Predictions of a model fitted to DFT for possibly hypothetical materials

monoclinic ScSr₂Pd₉ in C2 / ML-DFT-r2SCAN / rigidity modulus: 38.8 GPa
orthorhombic GdSbO₃ in Cmcm / ML-DFT-r2SCAN / rigidity modulus: 50 GPa
Y2Co(SeO4)2(TeO3)2 in P-1 / ML-r2SCAN+U and HSE06 / low-frequency dielectric constant: 8.5
orthorhombic V₂W₂O₁₁ in Amm2, one tungsten and one vanadium atom with their lattice sites swapped, charge: 0 / ML-DFT-r2SCAN / close anti-site pair energy: 0.22 eV